A fitted model's guesses for real and hypothetical materials (not first-principles results)

Task: estimate the ML-r²SCAN+rVV10 result for Bi and Te on each other's sites in Bi2Te2S (P41212) (charge: 0).
Answer: formation energy of a pair of neighbouring anti-site defects 1.3 eV

Task: estimate the ML-r2SCAN meta-GGA result for the a-HfO$_{2}$/Ba$_{3}$Zn interface (remark: a learned potential made the glass; this method failed a lab check).
Answer: Φ$_{m}$,eff 3.2 eV